Machine-learning estimates, not calculations

According to estimated HSE06, a Bi atom occupying a Si site next to a Sb atom occupying a Si site in zinc-blende SiGe (F-43m) (an ordered alloy) (remark: shallow levels aren't counted) has a ε(+2/0) measured down from the conduction band edge of 0.34 eV.
According to surrogate HSE06, Au on C's site next to S on C's site in 4H-SiC has a defect-pair binding energy for Au_C(+1) + S_C(+2) → Au_C–S_C(+3) of -0.43 eV.
At the estimated HSE06 level, an oxygen vacancy beside a P_O substitution in rutile SnO2 shows a binding energy with the Fermi level at the conduction band's bottom of 1.07 eV.
According to surrogate HSE06, the Te-on-O substitution and one S atom in place of a host O atom side by side in β-Ga2O3 (C2/m) (remark: shallow levels aren't counted) has a transition level above valence band (+4/+2) of 1.12 eV.
At the surrogate HSE06 level, Mn at an interstitial site and Si at a site normally held by Al side by side in 2H-AlN (remark: shallow levels aren't counted) shows a +3/+2 ionization level above the VBM of 1.36 eV.
According to ML-estimated r2SCAN, the W_In–V_In complex [-2] in InP (F-43m) (zinc-blende) has a migration barrier of 2.03 eV.
According to estimated HSE06, an extra, interstitial lithium atom beside arsenic on the oxygen site in α-quartz SiO2 has a binding energy of the complex formed via As_O(-1) + Li_i(-1) → As_O–Li_i(-2) of 0.54 eV.
At the ML-r2SCAN level, the interstitial Ag atom [+2] in HfO2 (Pca21) (polar orthorhombic) shows a migration enthalpy of 1.78 eV.
At the estimated HSE06 level, phosphorus on the aluminum site paired with yttrium on the aluminum site in α-Al2O3 shows an association energy for P_Al(0) + Y_Al(0) → P_Al–Y_Al(0) of 0.47 eV.
According to surrogate HSE06, the Mo_La-Nb_La pair in hexagonal La2O3 (P-3m1) (remark: shallow levels aren't counted) has a position of the +2/+1 level above the VBM of 3.71 eV.
According to ML-HSE06, S on As's site next to interstitial Fe in zinc-blende GaAs (F-43m) has a binding energy evaluated at the conduction band's bottom of 0.07 eV.
According to ML-estimated HSE06, the Mn interstitial in the first coordination shell of Zr on the Si sublattice in β-Si3N4 (P63/m) (remark: shallow levels aren't counted) has a position of the -2/-3 level above the VBM of 5.67 eV.
According to estimated HSE06, a single C atom replacing O directly beside a single Li interstitial in rutile GeO2 has a binding energy (attraction positive) for C_O(0) + Li_i(+1) → C_O–Li_i(+1) of 0.34 eV.
According to ML-estimated HSE06, the Zr_i defect immediately neighbouring one Ba atom in place of a host Zr atom in Hf0.5Zr0.5O2 in hafnia's polar orthorhombic form, with Hf and Zr in alternate (001) planes has an energy lowering upon pairing, Ba_Zr(0) + Zr_i(+4) → Ba_Zr–Zr_i(+4) of 0.59 eV.
At the estimated HSE06 level, Re occupying one B site paired with one Ga atom in place of a host B atom at nearest-neighbour distance in c-BN (remark: shallow levels aren't counted) shows an energy of the +2/+1 transition below the conduction band bottom of 3.27 eV.
At the estimated r2SCAN level, Zn_i with charge 0 in TiO2 (P42/mnm) (rutile) shows an activation energy for migration of 0.62 eV.